Machine-learning estimates, not calculations

Ca3Ti2O7(110) (Cmc21) with a Nb3Au(100) (Pm-3n) overlayer was studied in surrogate r2SCAN+rVV10 (remark: this method failed a lab check: work of separation), where its work of separation W_sep equals 2.09 J/m². Within surrogate r2SCAN+rVV10, AgGaS2(101) (I-42d) with a CsPbCl3(100) (Pm-3m) overlayer is found to have a work of separation W_sep of 0.51 J/m². Within surrogate r2SCAN+rVV10, CuGaSe2(101) (I-42d) with a Nb2B3(010) (Cmcm) overlayer (remark: this method failed a lab check: work of separation) is found to have a work of separation W_sep of 2.57 J/m². AlF3(01-12) (R-3c) with an AuZn(100) (Pm-3m) overlayer was studied in surrogate r2SCAN+rVV10 (remark: this method failed a lab check: work of separation), where its work of separation W_sep equals 0.46 J/m². Within surrogate r2SCAN+rVV10, Ni3Sn4(20-1) (C2/m) with a TaSi2(10-11) (P6422) overlayer is found to have a work of separation W_sep of 2.66 J/m². P63/mmc Zr3Al3C5(0001) on Pm-3m Ni3Si(100) was studied in surrogate r2SCAN+rVV10, where its work of separation W_sep equals 3.85 J/m². Within surrogate r2SCAN+rVV10, the YAlO3(010)–Sc(0001) interface (remark: this method failed a lab check: a work of adhesion's change between two substrates) is found to have a work of separation W_sep of 3.56 J/m². I-42d CuInSe2(101) on P-3m1 BaMg2P2(10-11) was studied in surrogate r2SCAN+rVV10, where its work of separation W_sep equals 0.76 J/m². Within surrogate r2SCAN+rVV10, LaCrO3(110) (Pnma) with an AgScO2(0001) (R-3m) overlayer is found to have a work of separation W_sep of 1.87 J/m². Hf5Al3N(10-10) (P63/mcm) with a RhSi(110) (P213) overlayer was studied in surrogate r2SCAN+rVV10, where its work of separation W_sep equals 3.48 J/m². Pm-3m NiAl(110) on P3121 GeO2(01-11) was studied in surrogate r2SCAN+rVV10 (remark: this method failed a lab check: work of separation), where its work of separation W_sep equals 2.19 J/m². Within surrogate r2SCAN+rVV10, Sr3Sn2O7(100) (Cmcm) with a TiN(100) (Fm-3m) overlayer (remark: this method failed a lab check: work of separation) is found to have a work of separation W_sep of 1.06 J/m². GdNbO4(010) (C2/c) with a LaSn3(100) (Pm-3m) overlayer was studied in surrogate r2SCAN+rVV10 (remark: this method failed a lab check: work of separation), where its work of separation W_sep equals 0.96 J/m². Within surrogate r2SCAN+rVV10, ScSi(010) (Cmcm) with a ScPt3(110) (Pm-3m) overlayer is found to have a work of separation W_sep of 4.85 J/m². Within surrogate r2SCAN+rVV10, Pa-3 PdAs2(110) on P6/mmm HfB2(10-11) is found to have a work of separation W_sep of 2.43 J/m². Cu2HgSiTe4(001) (I-42m) with a ThCl4(001) (I41/amd) overlayer was studied in surrogate r2SCAN+rVV10, where its work of separation W_sep equals 0.3 J/m². the rutile-type GeO2(100)–Nb(110) interface was studied in surrogate r2SCAN+rVV10 (remark: this method failed a lab check: a work of adhesion's change between two substrates), where its work of separation W_sep equals 3.64 J/m². AuBr(001) (P42/ncm) with an AgCoO2(0001) (P63/mmc) overlayer was studied in surrogate r2SCAN+rVV10, where its work of separation W_sep equals 0.78 J/m². Within surrogate r2SCAN+rVV10, Pm-3m LaPb3(100) on Pm-3m LaCd(100) is found to have a work of separation W_sep of 1.93 J/m². Within surrogate r2SCAN+rVV10, BaPd(111) (Cmcm) with a ScB12(110) (Fm-3m) overlayer is found to have a work of separation W_sep of 2.37 J/m². Within surrogate r2SCAN+rVV10, Fm-3m PmPo(100) on Im-3m Ta(100) is found to have a work of separation W_sep of 2.44 J/m². Pnma IrGe(001) on Pnma Ni2Ge(100) was studied in surrogate r2SCAN+rVV10, where its work of separation W_sep equals 2.7 J/m². V2O5(001) (P21/m) with a ScCl3(0001) (R-3) overlayer was studied in surrogate r2SCAN+rVV10, where its work of separation W_sep equals 0.16 J/m². Fm-3m Cs2PbCl6(110) on P63/mmc LiO(11-20) was studied in surrogate r2SCAN+rVV10, where its work of separation W_sep equals 0.63 J/m². Within surrogate r2SCAN+rVV10, R-3m LiRhO2(0001) on Imma Zn2SnO4(011) [spinel (111)] is found to have a work of separation W_sep of 1.28 J/m². Within surrogate r2SCAN+rVV10, TiSi(110) (Pnma) with a ScAs(100) (Fm-3m) overlayer is found to have a work of separation W_sep of 1.39 J/m². Within surrogate r2SCAN+rVV10, Co2FeAl(110) (Fm-3m) with a PrHg(100) (Pm-3m) overlayer is found to have a work of separation W_sep of 3.08 J/m². ScNbO4(110) (P2/c) with a Ti2GaN(0001) (P63/mmc) overlayer was studied in surrogate r2SCAN+rVV10 (remark: this method failed a lab check: work of separation), where its work of separation W_sep equals 2.76 J/m². Within surrogate r2SCAN+rVV10, GeO2(10-11) (P3121) with a TaGe2(0001) (P6222) overlayer (remark: this method failed a lab check: work of separation) is found to have a work of separation W_sep of 2.09 J/m². Pt(111) (Fm-3m) with a Pt3Ge2(001) (Pnma) overlayer was studied in surrogate r2SCAN+rVV10, where its work of separation W_sep equals 2.84 J/m². Within surrogate r2SCAN+rVV10, Im-3m Cr(100) on P-31m InSiTe3(0001) (remark: this method failed a lab check: work of separation) is found to have a work of separation W_sep of 1.36 J/m². CuAu(101) on MoSi2(101) (molybdenum disilicide structure) was studied in surrogate r2SCAN+rVV10 (remark: this method has passed no lab check, and failed one on pairs that react), where its work of separation W_sep equals 2.94 J/m².